lanthanum fluoride selenide (10-10)/magnesium hydride (100) interface; ML-r²SCAN+rVV10 with HSE06 band edges; valence band step from MgH2 to LaSeF 1.06 eV
P-3m1 Ho2O2Se(0001) on R-3m Sr2NI(11-20), fit 2; ML-r²SCAN+rVV10 with HSE06 band edges (remark: 4f levels left out); valence band step from Sr2NI to Ho2O2Se -0.23 eV
R-3m Ge4As2Te7(0001) on 4H SiC(11-20); ML-r²SCAN+rVV10 with HSE06 band edges; valence band step from SiC to Ge4As2Te7 1.32 eV
LiC(101)/tin dioxide (110) interface; ML-r²SCAN+rVV10 with HSE06 band edges; valence band step from SnO2 to LiC 0.70 eV
R-3c Al2O3(01-12) on Pm-3m BaSnO3(110), fit 2; ML-r²SCAN+rVV10 with HSE06 band edges; valence band step from BaSnO3 to Al2O3 -0.18 eV
Pmn21 Cu2MgSiS4(110) on P42/mnm TiO2(110); ML-r²SCAN+rVV10 with HSE06 band edges; valence band step from TiO2 to Cu2MgSiS4 2.29 eV
I-42d CuPN2(110) on P63cm YInO3(10-10); ML-r²SCAN+rVV10 with HSE06 band edges; valence band step from YInO3 to CuPN2 1.94 eV
zinc oxide (10-10)/indium phosphide (110) interface; ML-r²SCAN+rVV10 with HSE06 band edges; valence band step from InP to ZnO -1.51 eV
hexagonal silicon nitride (10-10)/AgCd2GaS4(110) interface; ML-r²SCAN+rVV10 with HSE06 band edges; valence band step from AgCd2GaS4 to Si3N4 -0.69 eV
Rb2HgO2(101)/bismuth telluride (0001) interface; ML-r²SCAN+rVV10 with HSE06 band edges; valence band step from Bi2Te3 to Rb2HgO2 0.29 eV
R-3 Ba2BiSbO6(10-14) on F-43m SiC(110); ML-r²SCAN+rVV10 with HSE06 band edges; valence band step from SiC to Ba2BiSbO6 -0.26 eV
zinc metasilicate (100)/SrZn2As2(10-11) interface; ML-r²SCAN+rVV10 with HSE06 band edges; valence band step from SrZn2As2 to ZnSiO3 -3.91 eV
zinc selenide (110)/Sr2Sn(001) interface; ML-r²SCAN+rVV10 with HSE06 band edges; valence band step from Sr2Sn to ZnSe -1.86 eV
germanium(100)/aluminum phosphide (110) interface, coincidence cell 2; ML-r²SCAN+rVV10 with HSE06 band edges; valence band step from AlP to Ge 1.65 eV
silver indium sulfide (110)/indium phosphide (110) interface; ML-r²SCAN+rVV10 with HSE06 band edges; valence band step from InP to AgInS2 -0.34 eV
lithium iodide (100)/antimony trisulfide (100) interface; ML-r²SCAN+rVV10 with HSE06 band edges; valence band step from Sb2S3 to LiI -0.19 eV